Neural-network predictions (not simulated directly).

Calculations on the Li_Sr defect in Sr4Ca15HgTe20 in #12 with ML-DFT-HSE06 (remark: further charges may be stable) yield an acceptor ionization energy (−/0) of 0.1 eV.